# Approximate values from a learned model for real and hypothetical materials (not calculations)

| Formula | Symmetry | System | Method | Remark | Result |
|---|---|---|---|---|---|
| PbS(100) with a NbRu(111) overlayer | - | - | ML-r²SCAN+rVV10 | this method failed a lab check | work of separation 2.56 J/m² |
| tetragonal ScCu₂Ge₂ | I4/mmm, #139 | (110)-oriented surface | ML-DFT-r2SCAN | - | surface energy 1.17 J/m² |
| amorphous 96.4ZrO₂-3.6B₂O₃ (mol%) | - | - | ML-r²SCAN+rVV10 | a learned potential made the glass | density 5.36 g/cm³ |
| trigonal Si₃Se₂S | P3̄m1, #164 | - | ML-r²SCAN+rVV10 | - | shear modulus 40.8 GPa |
| cubic AsS₂ | Pa3̄, #205 | (111)-oriented surface | ML-DFT-r2SCAN | - | adsorption energy of OH by r2SCAN 0.47 eV |
| monoclinic Sr₃ScBi₃ | C2/m, #12 | - | ML-r²SCAN+rVV10 | - | formation energy -1.02 eV per atom |
| Ca2Zn4W3O15 | P-1 | - | ML-DFT-HSE06 | - | formation energy -2.16 eV per atom |
| trigonal Mg₄CdS₅ | P3m1, #156 | (112̄0)-oriented surface, from the bulk band edges | ML-r²SCAN+rVV10 | - | ionization potential 6.20 eV |
| Ca2LaNi6Zn9 | P6/mmm | - | ML-DFT-r2SCAN | - | formation energy -0.30 eV per atom |
| PtF₄(110) deposited on CsH(111) | - | - | ML-r²SCAN+rVV10 with HSE06 band edges | - | valence offset (film less substrate) -1.46 eV |
| triclinic MgGa₂OSe₃ | P1, #1 | - | ML-r²SCAN and r²SCAN+rVV10 | - | static dielectric constant 8.9 |
| triclinic CuVO₄ | P1̄, #2 | vanadium-site vacancy (v_V) | ML-DFT-HSE06 | further charges may be stable | transition level above valence band (+1/0) 0.66 eV |
| tetragonal Ra₃ZnS₄ | P4/mmm, #123 | - | ML-DFT-r2SCAN | - | mean electron effective mass 0.39 electron masses |
| hexagonal Hf₅Si₃N | P6₃/mcm, #193 | (101̄1)-oriented surface | an ML model of the study of adsorption in HSE06 (starting from r²SCAN's structures) | - | adsorption energy of H by HSE06 -1.22 eV |
| crystalline Sr3ZrC4 on amorphous Al2O3 | - | - | ML-DFT-r2SCAN | a learned potential made the glass; this method failed a lab check | effective work function 3.31 eV |
| orthorhombic Sr₂CuO₃ | Immm, #71 | migration of the Sr vacancy, ion charge: 2, path: the easiest | ML-r²SCAN on a learned potential's paths | - | migration barrier 1.46 eV |
| Mn3Pd2Ge4 | Pm | - | ML-DFT-r2SCAN | - | predicted band gap 0.00 eV |
| rhombohedral Hf₂BiAs | R3m, #160 | (112̄0)-oriented surface | ML-DFT-r2SCAN | - | surface energy 1.19 J/m² |
| ZnO/In₀.₀₆₂₅Al₀.₆₂₅Ga₀.₃₁₂₅N heterojunction, pseudomorphic on ZnO(0001) | - | - | ML-HSE06 with spin–orbit coupling | this method failed a lab check | electron barrier from the first layer into the second 0.87 eV |
| Sr3ZrO5 | P-4n2 | - | ML-DFT-r2SCAN | - | predicted band gap 3.87 eV |
| amorphous 70.8Ga₂O₃-17.9Nb₂O₅-11.3SnO₂ (mol%) | - | - | ML-r²SCAN+rVV10 | a learned potential made the glass | formation energy -2.19 eV/atom |
| cubic GaAl₃P₄ | P4̄3m, #215 | substitutional Mg impurity at the Ga site (Mg_Ga) | ML-DFT-HSE06 | further charges may be stable | transition level above valence band (0/-1) 0.08 eV |
| monoclinic NpCu₂SbSe₄ | P2₁/m, #11 | (012)-oriented surface | ML-r²SCAN+D4 | - | surface energy 0.41 J/m² |
| C dissolved in Co at 900 K | - | - | ML-DFT-r2SCAN | - | free energy of segregation to grain boundaries -0.64 eV |